{"formula": "tetragonal Tl₂Si₃O₇(301)", "sg": "P-42₁m", "xc": "ML-DFT (r2SCAN)", "ionization energy [eV]": 5.68}
{"formula": "rhombohedral nickel metasilicate", "sg": "R-3", "xc": "ML-DFT (r2SCAN)", "mean lattice thermal conductivity with one isotope of each element at 300 K by the Boltzmann equation in r2SCAN [W/(m K)]": 22.6}
{"formula": "triclinic ordered Ga₀.₅Al₁.₅Te₃(23-1)", "sg": "P1", "xc": "ML-r2SCAN+rVV10", "surface energy [J/m2]": 0.49}
{"formula": "triclinic C₁₂H₁₆F₆N₂O₄P₂", "sg": "P-1", "xc": "ML-r2SCAN+rVV10", "bulk modulus [GPa]": 14.6}